About these data: all values are estimated by a machine-learned model of the named method and are neither calculated nor measured. Some random noise has been added.

The binding energy (neutral defects, isolated defects minus complex) for B on Ga's site next to Mn on Ga's site in wurtzite GaN (P63mc), according to ML-estimated HSE06, is about 0.9 eV.
The ML-estimated r2SCAN+rVV10 data give the relaxed separation work (lower of the values for leaving the impurity on the film or on the substrate) for NaCl(110) covered first with a sheet density of 6.1e14 sulfur atoms per cm² and then with Fe(110) (remark: this method failed a lab check: a work of adhesion's change between two substrates) as 0.4 J/m².
ML-estimated HSE06 puts the E_bind for neutral pair from neutral constituents (energy cost of separating the pair) for a vacancy–germanium defect pair (V_O–Ge_Ti) in rutile TiO₂ (P4₂/mnm, tetragonal) at -0.1 eV.
With exchange and correlation described by ML-estimated r2SCAN, the relaxed film-substrate work of separation for the Pt(111)-on-Al2SiO5(001) interface carrying nitrogen impurities at 3.3e14 cm⁻² (remark: not checked against measurements) is 0.35 J/m².
In this work, the neutral-state binding energy for the Te monovacancy adjacent to one lanthanum atom in place of a host Te atom in 1L MoTe2 at the ML-estimated HSE06 level is 0.5 eV.
ML-estimated r2SCAN predicts the segregation energy per atom (most stable interface position minus a position inside the semiconductor) for the Hf/SiGe(001) interface with an extra lithium atom between lattice sites (remark: an idealized interface) to be about -0.4 eV.
In the ML-estimated HSE06 description of the Be_Si–Pt_i pair in diamond cubic Si (Fd-3m, #227), the E_bind (positive means attraction) for neutral defects is about 1.6 eV.
For an overlayer of W(110) on N-terminated tungsten carbide-type TaN(10-12) with 7.0 hydrogen atoms per square nanometre at the buried interface (remark: this method has passed no lab check, and failed one on pairs that react), the film-substrate work of separation (including relaxation, with the impurity remaining on the surface where it is more stable) expected from ML-estimated r2SCAN+rVV10 is about 2.82 J/m².
Estimated total complex binding energy (summed formation energies of the neutral constituents minus that of the neutral cluster) for a vacancy decorated with three N and one Mg on adjacent substitutional sites in diamond-cubic Ge (Fd-3m) (ML-estimated HSE06): 6.19 eV.
The ML-estimated HSE06 pair binding energy (positive means attraction) for neutral defects for Bi on Si's site next to interstitial Fe in diamond cubic Si (Fd-3m) is 0.27 eV.
System: an overlayer of Nb(110) on HfN(110) with chromium at 4.6 atoms per nm² at the buried interface (remark: not checked against measurements); functional: ML-estimated r2SCAN; separation energy per unit area (after relaxation, impurity kept on the side that minimizes the energy): 4.0 J/m².
As for a complex of a single antimony atom replacing S and nitrogen on the S sublattice at nearest-neighbour separation in 1L MoS2, the binding energy (neutral pair relative to its separate neutral parts, positive if bound) with ML-estimated HSE06 comes out at 0.8 eV.
